These calculated values have been blurred a little, so none is exact.

For the E(solute at interface) − E(solute in bulk GaN) of Cu as an interstitial at the interface of Al0.25Ga0.75N on GaN(0001) (2.85×10¹⁴ per cm²), approximate HSE06 yields 0.02 eV.
Note that the approximate HSE06 highest transition-state energy among solute hops for S migration by the vacancy mechanism in InP (F-43m, zinc-blende, on P's site, paired with a vacancy of P, charge 0) is 0.9 eV.
For a system consisting of diffusion of interstitial Ta in cubic SiC (F-43m, No. 216, 3C, +1 charge state) (remark: r2SCAN's barrier changed by -0.30 eV from the smaller supercell to the larger, so it may not be converged in the cell's size; In r2SCAN, at the lowest form, the triplet lies only +0.33 eV from the closed shell before it relaxes, and it has a path only in the smaller cell), the approximate r2SCAN energy barrier for three-dimensional migration is 0.8 eV.
The predicted migration barrier within the (0 0 1) plane for diffusion of interstitial Ag in hexagonal WS2 (P63/mmc, No. 194, bulk 2H, +1 charge state), using approximate r2SCAN, is 0.25 eV.
The predicted (-1/-2) thermodynamic transition level above the valence band edge for a V_O-V_Ge pair in tetragonal GeO2 (remark: v_Ge–v_O can rearrange into a lower defect), using approximate HSE06, is about 1.40 eV.
Turning to diffusion of interstitial Ru in ZnO (+3 charge state, unpaired electrons: 1) (remark: The search reached its limit of time before it had tried every likely hop, so a lower path is likelier than usual), the approximate HSE06 energy barrier for three-dimensional migration amounts to 1.7 eV.
The value we adopt for the approximate r2SCAN grain-boundary segregation free energy ΔG_seg of Li in Co at 450 K is -0.22 eV.
For reference, the approximate HSE06 complex binding energy (neutral pair from neutral constituents, positive if bound) for a V_As-Ga_As pair in GaAs (remark: Ga_As–v_As can rearrange into a lower defect; v_As can rearrange into a lower defect) is about 1.4 eV.
The table lists the approximate r²SCAN+rVV10 with HSE06 band edges barrier height Φ_Bn for a film of ScSi(010) [Cmcm] on NbFeSb(110) [F-43m] (remark: this method failed a lab check: a barrier's change between two metals on one substrate) as 0.2 eV.
Approximate r2SCAN | diffusion of O-site Cl via O vacancies in tetragonal SnO2 (P42/mnm, No. 136, rutile, +3 charge state) | energy barrier for three-dimensional migration | about 2.1 eV
Question: For a Σ9(221) grain boundary in Rh with O in hole 1, what is the energy of segregation per defect in approximate r2SCAN? Answer: -0.88 eV.
Here the metastable (-1/-2) thermodynamic transition level above the valence band edge for a Ge_Al-C_Al pair in alpha-Al2O3 (remark: C_Al–Ge_Al(-2) has rearranged away from the named sites; the host may rearrange around C_Al–Ge_Al(-2)) is given by approximate HSE06 as about 5.3 eV.
